Surrogate-model predictions

compound; theory; remark; work of separation [J/m²]
orthorhombic TiSi(001) on a cubic HfW2(100) substrate; surrogate r²SCAN+rVV10; -; 3.87
cubic CuI(110) on an orthorhombic LaYO3(110) substrate; surrogate r²SCAN+rVV10; -; 0.53
cubic FeNi3(100) on a M-LiTa3O8(110) substrate; surrogate r²SCAN+rVV10; this method failed a lab check: work of separation; 1.49
β-TeO3(0001) on a trigonal SrGeTeO6(0001) substrate; surrogate r²SCAN+rVV10; -; 1.65
monoclinic HfSe3(001) on a monoclinic Cu2GeS3(010) substrate; surrogate r²SCAN+rVV10; -; 0.38
Fm-3m Pt(100) on P6/mmm ThNi2(0001); surrogate r²SCAN+rVV10; -; 5.05
Al-terminated aluminium diboride-structured AlB2(0001)/Ru(0001) interface; surrogate r²SCAN+rVV10; this method has passed no lab check, and failed one on pairs that react; 4.62
tetragonal CdAs2(100) on an orthorhombic Ag3PSe4(010) substrate; surrogate r²SCAN+rVV10; -; 0.58
orthorhombic TiSi(210) on a cubic ZrN(100) substrate; surrogate r²SCAN+rVV10; -; 1.74
B2 NdZn(110) on a fcc Cu(100) substrate; surrogate r²SCAN+rVV10; -; 2.63
orthorhombic BaB2Se6(001) on an orthorhombic BaZnF4(110) substrate; surrogate r²SCAN+rVV10; -; 0.39
face-centered cubic Pd(100) on a cubic MgTe2(100) substrate; surrogate r²SCAN+rVV10; this method failed a lab check: work of separation; 2.08
SiC(110) (zinc blende type)/Zn(0001) interface; surrogate r²SCAN+rVV10; this method failed its lab check; 1.94
tetragonal VNi3(112) on an antifluorite Na2O(111) substrate; surrogate r²SCAN+rVV10; this method failed a lab check: work of separation; 0.7
full-Heusler Co2FeAl(110) on a mullite-type Bi2Al4O9(010) substrate; surrogate r²SCAN+rVV10; this method failed a lab check: work of separation; 0.5
P-Ti3AlC(100) on a cubic MgPd(110) substrate; surrogate r²SCAN+rVV10; -; 2.56